# Learned estimates of DFT results for possibly hypothetical materials (not simulated directly)

[ML-r²SCAN] Sc2Ba2Se5 (space group C2/m), neutral selenium vacancy defect, Se-rich: energy of formation = 3.75 eV
[ML-r2SCAN+U] WZrO4 (space group I4_1/amd), neutral oxygen vacancy defect, O-rich: energy of formation = 5.86 eV
[ML-r2SCAN+rVV10] ScYLa2Sb4 (space group P2/m), neutral lanthanum vacancy defect, La-rich: energy of formation = 5.52 eV
[ML-r²SCAN] Hf4NbN5 (space group Fm-3m), neutral N vacancy, N-rich: energy of formation = 1.47 eV
[ML-r2SCAN+rVV10] GaNaGeS4 (space group P2_1/c), neutral sulfur vacancy defect, S-rich: energy of formation = 1.63 eV
[ML-r²SCAN] HfMg2O4 (space group Pbam), neutral magnesium vacancy defect, Mg-rich: energy of formation = 8.85 eV
[ML-r²SCAN] Sc15H18Pd4Pt2 (space group F-43m), neutral H vacancy, H-rich: energy of formation = 0.65 eV
[ML-r²SCAN] MgSnF5 (space group C2/c), neutral fluorine vacancy defect, F-rich: energy of formation = 4.60 eV
[ML-r2SCAN+rVV10] CoFeP (space group Pnma), neutral phosphorus vacancy defect, P-rich: energy of formation = 2.93 eV
[ML-r²SCAN] PdNi15Ge4 (space group P4/mmm), neutral nickel vacancy defect, Ni-rich: energy of formation = 0.85 eV
[ML-r2SCAN+U] C7H7ClN2O3 (space group C2/c), neutral hydrogen vacancy defect, H-rich: energy of formation = 2.12 eV
[ML-r²SCAN] In3Fe5Ge2 (space group Cmcm), neutral iron vacancy defect, Fe-rich: energy of formation = 0.48 eV